Predictions of a model fitted to DFT (not simulated directly).

ML-r²SCAN+rVV10 predicts that triclinic C5H7S11O6 [P-1, no. 2] has a m_h* of 6.6 m₀.